Predictions of a model fitted to DFT for real and hypothetical materials (not simulated directly).

We ran ML-r2SCAN and r2SCAN+rVV10 on AgS2SeSrY [Cmcm, No. 63] and found that its electronic permittivity is 5.98. We ran ML-r2SCAN on AuIrS2 [P21, No. 4] and found that its electronic permittivity by r2SCAN is 14.6.